# Values estimated by a neural network for real and hypothetical materials (not simulated directly)

[ML-DFT (r2SCAN)] Ir5La8Rh [I-4, tetragonal]: reflectivity at 550 nm = 50.9 %
[ML-r²SCAN shifted to the HSE06 gap + spin-orbit coupling] CsNa2BiCl6 [R3]: refractive index for 589 nm light polarised normal to the c axis = 1.86
[ML-r²SCAN+U] Li2MgW2O8 [R-3m]: TD derived from the average phonon frequency = 756 K
[ML-r²SCAN shifted to the HSE06 gap] LaLiO6SbSc [P1, triclinic]: predicted absorption onset energy minus bandgap = 0.281 eV
[ML-r²SCAN+rVV10 and r²SCAN] BeSO3F10 [P2/c]: mean longitudinal optical phonon energy = 59.6 meV
[ML-DFT (r2SCAN)] Ga3Pd4SeSr2 [P-4m2, tetragonal]: lowest principal unscreened plasma frequency = 2.52 eV
[ML-DFT (r2SCAN)] AgCa2TlZn [I4mm, tetragonal]: largest principal plasma frequency = 4.69 eV
[ML-r²SCAN+rVV10] AsSbSc4Se2 [P2/m, monoclinic]: volume-normalized absorption cross section of a small nanosphere in water (700–1350 nm) = 13.2 μm²/μm³